Machine-learning estimates, not calculations

At the ML-predicted r2SCAN+rVV10 level, the cubic InTe (100)/tetragonal Nb₃B₂ (110) interface shows a work of interfacial separation of 2.55 J/m2. At the ML-predicted r2SCAN+rVV10 level, Pt (111)/shcherbinaite-structured V₂O₅ (001) (remark: this method failed a lab check: a work of adhesion's change between two substrates) shows a work of separation (WoS) of 0.7 J/m2. According to ML-predicted r2SCAN+rVV10, the cubic CoSi₂ (111)/orthorhombic Na₂PtO₂ (001) interface (remark: this method failed a lab check: work of separation) has a work of interfacial separation of 0.75 J/m2. According to ML-predicted r2SCAN+rVV10, CuPd (110)/TaN-terminated TaN (0001) (ε-TaN type) (remark: this method has passed no lab check, and failed one on pairs that react) has a work of separation (WoS) of 2.33 J/m2. At the ML-predicted r2SCAN+rVV10 level, the cubic YPt₃ (100)/cubic PdCu₃ (100) interface shows a work of interfacial separation of 3.98 J/m2. At the ML-predicted r2SCAN+rVV10 level, the cubic YSe (100)/cubic ScAl₃ (111) interface shows a work of interfacial separation of 1.4 J/m2. According to ML-predicted r2SCAN+rVV10, the cubic Na (100)/tetragonal Ti₅Si₄ (001) interface has a work of interfacial separation of 1.23 J/m2. According to ML-predicted r2SCAN+rVV10, Pt3Sn(111) on Mo2C(110) (ζ-Fe2N structure) (remark: this method has passed no lab check, and failed one on pairs that react) has a work of separation (WoS) of 3.75 J/m2. At the ML-predicted r2SCAN+rVV10 level, the cubic Na (110)/tetragonal TaAs (001) interface shows a work of interfacial separation of 1.16 J/m2. At the ML-predicted r2SCAN+rVV10 level, the orthorhombic Nb₂C (100)/rhombohedral B₆P (0001) interface (remark: this method failed a lab check: work of separation) shows a work of interfacial separation of 4.11 J/m2. According to ML-predicted r2SCAN+rVV10, Sr (111)/wurtzite-structured GaN (112̄0) (remark: this method failed its lab check) has a work of separation (WoS) of 1.7 J/m2. At the ML-predicted r2SCAN+rVV10 level, the cubic PdCu₃ (110)/tetragonal ZnF₂ (101) interface (remark: this method failed a lab check: work of separation) shows a work of interfacial separation of 0.87 J/m2.